Ra3V4O13 [No. 15] was studied in ML-r2SCAN meta-GGA, where its cohesive energy E_c equals 5.89 eV atom⁻¹.
Ti5RhCu6 [No. 71] was studied in ML-r2SCAN meta-GGA, where its cohesive energy E_c equals 4.50 eV atom⁻¹.
Within ML-r2SCAN meta-GGA, Sc5Pd4Ga [No. 123] is found to have a cohesive energy E_c of 4.82 eV atom⁻¹.
Within ML-r2SCAN meta-GGA, Ba4Mg3Te8As3 [No. 183] is found to have a cohesive energy E_c of 3.42 eV atom⁻¹.
Within ML-r2SCAN meta-GGA, La12PtRh4SN2 [No. 119] is found to have a cohesive energy E_c of 5.37 eV atom⁻¹.
Au3Ge5 [No. 123] was studied in ML-r2SCAN meta-GGA, where its cohesive energy E_c equals 3.48 eV atom⁻¹.
Within ML-r2SCAN meta-GGA, SC [No. 198] is found to have a cohesive energy E_c of 4.76 eV atom⁻¹.
Y8FeNi7As8 [No. 216] was studied in ML-r2SCAN meta-GGA, where its cohesive energy E_c equals 4.90 eV atom⁻¹.
Sc2RhPt3 [R-3m] was studied in ML-r2SCAN meta-GGA, where its cohesive energy E_c equals 6.10 eV atom⁻¹.
ZrMnCo4MgAg [P4/mmm] was studied in ML-r2SCAN meta-GGA, where its cohesive energy E_c equals 4.01 eV atom⁻¹.
Within ML-r2SCAN meta-GGA, KScNi4P4 [R3m] is found to have a cohesive energy E_c of 4.48 eV atom⁻¹.
Y2In3Si2Sn5Ge3N15 [No. 15] was studied in ML-r2SCAN+rVV10, where its cohesive energy E_c equals 4.86 eV atom⁻¹.
Cs5InI4 [No. 12] was studied in ML-r2SCAN+rVV10, where its cohesive energy E_c equals 2.59 eV atom⁻¹.
Within ML-r2SCAN meta-GGA, Pt5BiSe2 [I4/mmm] is found to have a cohesive energy E_c of 4.72 eV atom⁻¹.
Mn2Ru2O7 [No. 227] was studied in ML-r2SCAN meta-GGA, where its cohesive energy E_c equals 5.05 eV atom⁻¹.
Cd3Sn3Sb5As5 [No. 5] was studied in ML-r2SCAN+rVV10, where its cohesive energy E_c equals 2.80 eV atom⁻¹.
Within ML-r2SCAN+rVV10, Ba2Sr2Pd3 [I213] is found to have a cohesive energy E_c of 3.54 eV atom⁻¹.
Gd2MgNi2 [No. 65] was studied in ML-r2SCAN meta-GGA, where its cohesive energy E_c equals 4.13 eV atom⁻¹.
Within ML-r2SCAN meta-GGA, BaRhIn4 [Pmma] is found to have a cohesive energy E_c of 3.39 eV atom⁻¹.
Within ML-r2SCAN meta-GGA, Nd9Bi3Pb16O44 [R-3m] is found to have a cohesive energy E_c of 4.90 eV atom⁻¹.
Within ML-r2SCAN+rVV10, Rb2GeH2 [No. 5] is found to have a cohesive energy E_c of 2.29 eV atom⁻¹.
O11H10N2 [P-1] was studied in ML-r2SCAN+rVV10, where its cohesive energy E_c equals 3.53 eV atom⁻¹.
Within ML-r2SCAN+rVV10, Na2CeMgTe4 [No. 148] is found to have a cohesive energy E_c of 3.54 eV atom⁻¹.
Y8MgAg2 [No. 12] was studied in ML-r2SCAN meta-GGA, where its cohesive energy E_c equals 3.76 eV atom⁻¹.